Estimates for ideal, clean interfaces

ScPO4(110) (I4_1/amd) covered by NbN(10-12) (P-6m2)
functional: estimated r²SCAN+rVV10
remark: this method failed a lab check: work of separation
work of separation: 1.52 J/m²

P63/mcm Zr5Al3C(0001) on Pm-3m FeNi3(111)
functional: estimated r²SCAN+rVV10
work of separation: 3.84 J/m²

LaAsTe(101) (Pnma) covered by YSi(010) (Cmcm)
functional: estimated r²SCAN+rVV10
remark: this method failed a lab check: work of separation
work of separation: 1.06 J/m²

Fm-3m Ni(111) on I222 Ag2BaSnSe4(010)
functional: estimated r²SCAN+rVV10
remark: this method failed a lab check: work of separation
work of separation: 1.73 J/m²

Ir3Ge7(110) (Im-3m) covered by Mo5Si3(101) (I4/mcm)
functional: estimated r²SCAN+rVV10
work of separation: 3.15 J/m²

Zr9S2(001) (I4_1/amd) covered by RhSi(100) (P2_13)
functional: estimated r²SCAN+rVV10
work of separation: 4.06 J/m²

Tc(0001) (P6_3/mmc) covered by ZrSi2(010) (Cmcm)
functional: estimated r²SCAN+rVV10
work of separation: 4.88 J/m²

C2/m TaSb2(10-1) on I4/mcm W5Si3(110)
functional: estimated r²SCAN+rVV10
work of separation: 1.96 J/m²

I4/mmm HfH2(112) on P6422 TaSi2(10-10)
functional: estimated r²SCAN+rVV10
work of separation: 3.7 J/m²

LaAlO3(110) (Pm-3m) covered by ErMg(110) (Pm-3m)
functional: estimated r²SCAN+rVV10
remark: this method failed a lab check: work of separation
work of separation: 2.47 J/m²

Sr(001)/O-ended delafossite-type PdCoO2(0001) stack
functional: estimated r²SCAN+rVV10
remark: this method has passed no lab check, and failed one on pairs that react
work of separation: 4.45 J/m²

MoP(10-11) (P-6m2) covered by NdGa2(10-11) (P6/mmm)
functional: estimated r²SCAN+rVV10
work of separation: 2.83 J/m²

ZrN(100) (Fm-3m) covered by Sr(0001) (P6_3/mmc)
functional: estimated r²SCAN+rVV10
work of separation: 0.99 J/m²

Sb2Se3(100) (Pnma) covered by SrF2(110) (Fm-3m)
functional: estimated r²SCAN+rVV10
work of separation: 0.24 J/m²

Ta(110)/TaN(10−11) (ε-TaN type) stack
functional: estimated r²SCAN+rVV10
remark: this method has passed no lab check, and failed one on pairs that react
work of separation: 4.44 J/m²

Al(111) on TiSi(110) (FeB structure)
functional: estimated r²SCAN+rVV10
remark: this method has passed no lab check, and failed one on pairs that react
work of separation: 2.1 J/m²

I4/mcm Mo2B(001) on P63/mmc Ti2AlC(0001)
functional: estimated r²SCAN+rVV10
work of separation: 4.96 J/m²

Si2N2O(110) (Cmc2_1) covered by AlPO4(10-10) (P3_121)
functional: estimated r²SCAN+rVV10
work of separation: 1.61 J/m²

CrB4(101) (Pnnm) covered by Pd7Se2(10-1) (P2_1/c)
functional: estimated r²SCAN+rVV10
work of separation: 3.09 J/m²

P63/mmc Zr(0001) on P63/mmc PtSn(10-11)
functional: estimated r²SCAN+rVV10
work of separation: 3.75 J/m²

Ibam Ba2ZnAs2(110) on C2/c NdNbO4(22-1)
functional: estimated r²SCAN+rVV10
work of separation: 0.73 J/m²

SrZrO3(100) (Pm-3m) covered by ZrRu(100) (Pm-3m)
functional: estimated r²SCAN+rVV10
remark: this method failed a lab check: work of separation
work of separation: 2.04 J/m²

P42/mnm MnF2(100) on P4/nmm Ba2OTe(001)
functional: estimated r²SCAN+rVV10
work of separation: 0.55 J/m²

Cu2ZnSiS4(110) (Pmn2_1) covered by Ti(0001) (P6_3/mmc)
functional: estimated r²SCAN+rVV10
remark: this method failed a lab check: work of separation
work of separation: 2.26 J/m²

Pm-3m LuPd(100) on Cmcm InPO4(010)
functional: estimated r²SCAN+rVV10
remark: this method failed a lab check: work of separation
work of separation: 3.33 J/m²

AuSn(0001) (P6_3/mmc) covered by CoPt(100) (P4/mmm)
functional: estimated r²SCAN+rVV10
work of separation: 3.19 J/m²

I41md TaP(001) on Pnnm PtO2(010)
functional: estimated r²SCAN+rVV10
remark: this method failed a lab check: work of separation
work of separation: 5.64 J/m²

CaS(100) (Fm-3m) covered by AlInAs2(001) (P-4m2) [zincblende (100)]
functional: estimated r²SCAN+rVV10
work of separation: 0.82 J/m²

Ta2Se3(10-1) (P2_1/m) covered by Mo3Ge(100) (Pm-3n)
functional: estimated r²SCAN+rVV10
work of separation: 1.74 J/m²

PtP2(110) (Pa-3) covered by Sr2Nb2O7(010) (Cmc2_1)
functional: estimated r²SCAN+rVV10
work of separation: 0.69 J/m²

Fd-3m TiW(110) [bcc (110)] on P63/mmc Mg(10-10)
functional: estimated r²SCAN+rVV10
work of separation: 2.33 J/m²

ZrMo2(110) (Fd-3m) covered by TaAs(103) (I4_1md)
functional: estimated r²SCAN+rVV10
work of separation: 3.5 J/m²